Properties predicted by machine learning

non-crystalline SiZrON (23.8 at.% Si, 12.2 at.% Zr, 48 at.% O and 16 at.% N) | ML-r2SCAN meta-GGA (remark: a learned potential made the glass) | static relative permittivity ε_r 9.9
non-crystalline S-Ta-Se (26 at.% Ta and 22 at.% Se, balance S) | ML-r2SCAN meta-GGA (remark: a learned potential made the glass) | static relative permittivity ε_r 14.2
amorphous Si81La19 oxynitride with 43% N | ML-r2SCAN meta-GGA (remark: a learned potential made the glass) | static relative permittivity ε_r 10.0
non-crystalline AlLaZrHfON (20.4 at.% Al, 12.1 at.% La, 8.2 at.% Zr, 2.6 at.% Hf, 28.9 at.% O and 27.7 at.% N) | ML-r2SCAN meta-GGA (remark: a learned potential made the glass) | static relative permittivity ε_r 19.4
non-crystalline silicon tin yttrium oxide (Sn/(Si+Sn+Y) = 0.31, Y/(Si+Sn+Y) = 0.24) | ML-r2SCAN meta-GGA (remark: a learned potential made the glass) | static relative permittivity ε_r 10.1
non-crystalline silicon tantalum hafnium oxide (Ta/(Si+Ta+Hf) = 0.39, Hf/(Si+Ta+Hf) = 0.21) | ML-r2SCAN meta-GGA (remark: a learned potential made the glass) | static relative permittivity ε_r 10.0
non-crystalline niobium lead silicon oxide (Pb/(Nb+Pb+Si) = 0.2, Si/(Nb+Pb+Si) = 0.1) | ML-r2SCAN meta-GGA (remark: a learned potential made the glass) | static relative permittivity ε_r 20.7
non-crystalline Se-Si-Ge (13 at.% Si and 4 at.% Ge, balance Se) | ML-r2SCAN meta-GGA (remark: a learned potential made the glass) | static relative permittivity ε_r 7.01
non-crystalline Se-Ge-Te-Sb (21 at.% Ge, 20 at.% Te and 12 at.% Sb, balance Se) | ML-r2SCAN meta-GGA (remark: a learned potential made the glass) | static relative permittivity ε_r 15.5
amorphous Si75B14Sr11 oxynitride with 31% N | ML-r2SCAN meta-GGA (remark: a learned potential made the glass) | static relative permittivity ε_r 6.19
non-crystalline AlSiZrON (30.4 at.% Al, 8.3 at.% Si, 2.9 at.% Zr, 38.5 at.% O and 19.8 at.% N) | ML-r2SCAN meta-GGA (remark: a learned potential made the glass) | static relative permittivity ε_r 9.7
non-crystalline germanium lithium oxide (Ge0.83Li0.17O1.745) | ML-r2SCAN meta-GGA (remark: a learned potential made the glass) | static relative permittivity ε_r 7.08